# Output of a DFT surrogate for materials that may not exist (not simulated directly)

According to ML-r2SCAN, ErBi on GaP(001) has an areal energy density of the interface of 0.23 J m-2.